Approximate values from a learned model for real and hypothetical materials

## Hf(0001) on top of brookite-structured TiO2(110)
ML-r²SCAN+rVV10 with HSE06 band edges results
n-type Schottky barrier height: 0.21 eV

## CuAu(101) on top of LaAlO3(10−14)
ML-r²SCAN+rVV10 with HSE06 band edges results
n-type Schottky barrier height: 1.84 eV